Estimated by a model fitted to DFT

At the estimated r2SCAN+rVV10 level, tetragonal TaMoN(001) grown on bcc V(100) shows an ideal work of separation (W_sep) of 4.4 J/m2.